Au$_4$Si$_5$S$_8$(1 1 0) surface in I$\bar{4}$, tetragonal / ML-r2SCAN / ionization energy: 5.85 eV